formula  symmetry  system  method  result
Te9OsRuRh3W6  Pm-3m, no. 221  (210) surface plane  ML-DFT-PBEsol  work function φ 4.4 eV
DyTlO3  R-3  temperature: 300  ML-DFT-r2SCAN  average lattice thermal conductivity κ_L at 300 K without isotope scattering (Boltzmann transport equation, r2SCAN) 6 W/(m K)